ML-HSE06+SOC predicts that the junction between Si0.625Ge0.375 and Si0.5Ge0.5 grown on GaAs(110) (remark: this method failed a lab check) has a valence band offset of Si0.625Ge0.375 with respect to Si0.5Ge0.5 of -0.1 eV.

ML-HSE06+SOC gives the junction between Al0.125Ga0.875As0.125Sb0.875 and In0.0625Ga0.9375Sb grown on InAs(001) (remark: this method failed a lab check) a valence band offset of Al0.125Ga0.875As0.125Sb0.875 with respect to In0.0625Ga0.9375Sb of -0.1 eV.